Estimated by a model fitted to DFT

Formula	Case	Functional	Remark	Result
polar orthorhombic HfO2	Lu on Hf's site next to a vacancy of O	surrogate HSE06	-	binding energy (positive if they attract) (Lu_Hf(-1) + v_O(+1) → Lu_Hf–v_O(0)) 0.51 eV
4H-SiC	first-neighbour pair formed by the Cr_i defect and Ge substituting for Si	ML-predicted HSE06	shallow levels aren't counted	energy of the 0/-1 transition above the valence band top 2.96 eV